Neural-network predictions for materials that may not exist:

Formula	Theory	Predicted Eg(In₀.₅₆₂₅Al₀.₃₁₂₅Ga₀.₁₂₅As) [eV]
Ga₀.₃₁₂₅In₀.₆₈₇₅As/In₀.₅₆₂₅Al₀.₃₁₂₅Ga₀.₁₂₅As, strained to GaSb (001)	ML-HSE06 + SOC	0.64